Machine-learning estimates, not calculations

Task: estimate the ML-HSE06 hybrid DFT result for the B_Be-Feᵢ associate in wurtzite BeO in P6₃mc, no. 186.
Answer: E_bind (> 0 is attractive) for B_Be′′′ + Feᵢ′′ -> (B_Be–Feᵢ)′′′′′ 1.28 eV

Q: What does estimated HSE06 hybrid DFT give for Se on O's site next to Si on Ga's site in beta-Ga2O3 in C2/m?
A: The E_bind (> 0 is attractive) for Se_O•••• + Si_Ga• + h⁺ -> (Se_O–Si_Ga)•••••• is -1.69 eV.